BaCa2Zn2Cd4Te9 [P21, #4]; ML-r²SCAN and r²SCAN+rVV10; static k value: 11.6
interface of LaAlxLu1−xO3 (x = 0.25) with SrTiO3 on a (001) Ca0.5Pb0.5Sn0.5Ti0.5O3 substrate; an ML model of a dielectric-dependent hybrid + spin-orbit coupling (remark: this method failed a lab check); Ec(SrTiO3) - Ec(LaAl0.25Lu0.75O3): -3.20 eV
GaAs/Si0.34375Ge0.65625 on Ge(110); ML-HSE06 + spin-orbit coupling (remark: this method failed a lab check); Ec(Si0.34375Ge0.65625) - Ec(GaAs): -0.06 eV
Ru3Ge2 [R-3m, #166]; ML-DFT-r2SCAN; plasma frequency: 4.65 eV